Output of a DFT surrogate (not first-principles results):

Formula	Symmetry	Functional	Spectral reflectance R(λ) at 450 nm [%]
AuTe5Y6	#12	ML-DFT-r2SCAN	24
CaMgSb3	#63	ML-DFT-r2SCAN	48
Cu5P2Te	#113	ML-DFT-r2SCAN	29
Ga3Sr2Zn2	#12	ML-DFT-r2SCAN	54
Al2BaGeSi2Sr	#25	ML-DFT-r2SCAN	50
Cu8Fe4Lu3Zn3	#164	ML-DFT-r2SCAN	55
Sc2Ag8Sb	Immm	ML-DFT-r2SCAN	52
Ba3O6Ta	#12	ML-DFT-r2SCAN	6
Pd14PtAl	Amm2	ML-DFT-r2SCAN	63
AsCa5	#189	ML-DFT-r2SCAN	37
As3Pd	#223	ML-DFT-r2SCAN	60
HfSP	P4/nmm	ML-DFT-r2SCAN	39
Cu8GaIn8Mg4	#65	ML-DFT-r2SCAN	74
Be3Ta	#166	ML-DFT-r2SCAN	48
Zn4Fe3Pt	Pmmm	ML-DFT-r2SCAN	52
Bi3Ca3Rh	#1	ML-DFT-r2SCAN	41
NbRhV6	#38	ML-DFT-r2SCAN	57
As4CoIrRu2SbSr	#186	ML-DFT-r2SCAN	45
CuSSb2	#123	ML-r2SCAN+rVV10	59
Ba2PdTa	#123	ML-DFT-r2SCAN	44
MnAs2	Cmc21	ML-DFT-r2SCAN	51
AuBa2Co3Zn4	#115	ML-DFT-r2SCAN	54
Ga2MgY5	#55	ML-DFT-r2SCAN	46
Ba2Rh5Si4	Fmmm	ML-DFT-r2SCAN	40